Task: estimate the ML-r²SCAN result for Ac$_4$Si$_2$O$_7$S$_3$ (I4$_1$/amd) (remark: without LO-TO splitting).
Answer: highest optical phonon frequency at Γ 991 cm⁻¹

Task: estimate the ML-HSE06 result for the (100) surface of PdSiTe (P21/c) (from the bulk band edges).
Answer: ionisation energy 5.2 eV

Task: estimate the ML-r²SCAN result for the (2-1-13) surface of CsCd(NO2)3 (R3) (from the bulk band edges).
Answer: ionisation energy 6.0 eV

Task: estimate the ML-r²SCAN result for YMgGa2AgAu (P-1).
Answer: modulus of elasticity in shear 40 GPa

Task: estimate the ML-HSE06 result for Gd on Li's site in Li2ZrO3 (C2/c) (remark: further charges may be stable; 4f levels left out).
Answer: ε(+/0) − E$_v$ 4.9 eV

Q: What does ML-HSE06 + spin-orbit coupling give for the In$_{0.6875}$Ga$_{0.3125}$As–AlSb heterointerface, pseudomorphic on InAs(001) (remark: this method failed a lab check)?
A: The conduction band offset E$_c$(AlSb) − E$_c$(In$_{0.6875}$Ga$_{0.3125}$As) is 1.3 eV.

Task: estimate the ML model of a dielectric-dependent hybrid + spin-orbit coupling result for the β-Al$_{1.25}$Ga$_{0.75}$O$_3$–β-Al$_{1.5}$In$_{0.5}$O$_3$ heterointerface, pseudomorphic on β-Al$_{1.25}$In$_{0.25}$Ga$_{0.5}$O$_3$(010) (remark: this method failed a lab check).
Answer: conduction band offset E$_c$(β-Al$_{1.5}$In$_{0.5}$O$_3$) − E$_c$(β-Al$_{1.25}$Ga$_{0.75}$O$_3$) -0.6 eV

Task: estimate the ML-HSE06 + spin-orbit coupling result for the Al$_{0.75}$Ga$_{0.25}$As–Si$_{0.8125}$Ge$_{0.1875}$ heterointerface, pseudomorphic on Si$_{0.25}$Ge$_{0.75}$(001) (remark: this method failed a lab check).
Answer: valence band offset E$_v$(Al$_{0.75}$Ga$_{0.25}$As) − E$_v$(Si$_{0.8125}$Ge$_{0.1875}$) -0.4 eV

Q: What does ML-r²SCAN give for the (331) surface of NbVTc2 (Fm-3m)?
A: The surface energy is 3.2 J m-2.

Task: estimate the ML-r²SCAN result for Sc2ZnS4 (Fd-3m).
Answer: B$_0$ 83 GPa

Task: estimate the ML-r²SCAN+rVV10 result for the Ru (11-20)–1L-phosphorene interface.
Answer: ideal work of separation (unrelaxed) 6.1 J m-2

Q: What does ML-r²SCAN give for ScPd$_2$Sr$_2$ (Immm)?
A: The ω$_p$ is 3.3 eV.

Q: What does ML-r²SCAN give for β-Ga$_2$O$_3$ (100) with a Dy overlayer?
A: The interfacial energy per unit area (γ$_{int}$) is -6.9 J m-2.

Task: estimate the ML-HSE06 + spin-orbit coupling result for In0.4375Al0.5625As0.25P0.75/In0.25Ga0.75As0.75Sb0.25 on InP(001) (remark: this method failed a lab check).
Answer: conduction band offset E$_c$(In$_{0.25}$Ga$_{0.75}$As$_{0.75}$Sb$_{0.25}$) − E$_c$(In$_{0.4375}$Al$_{0.5625}$As$_{0.25}$P$_{0.75}$) -0.5 eV

Q: What does ML-r²SCAN+rVV10 give for Cd (0001) deposited on Ru-terminated RuSi (111) (caesium chloride structure) (remark: this method failed a lab check)?
A: The interfacial work of separation is 1.9 J m-2.

Q: What does an ML model of the study of a defect (r²SCAN, against HSE06's band edges) give for a H interstitial defect in Bi$_2$Tl$_3$AsTe$_6$ (C2/m) (remark: further charges may be stable)?
A: The defect formation energy at mid-gap under the most favorable growth conditions is 1.5 eV.